Machine-learning estimates, not calculations

[ML-estimated r²SCAN+rVV10] hexagonal InN(0001)B with a fcc Co(110) overlayer (remark: this method failed a lab check: work of separation): work of separation = 2.98 J/m²
[ML-estimated r²SCAN+rVV10] orthorhombic Pd2B(110) with a monoclinic Ta6S(001) overlayer: work of separation = 4.37 J/m²
[ML-estimated r²SCAN+rVV10] fcc Cu(100) with a cubic HoTl(111) overlayer: work of separation = 2.39 J/m²
[ML-estimated r²SCAN+rVV10] tetragonal AgAuF4(100) with a cubic RuS2(100) overlayer: work of separation = 0.92 J/m²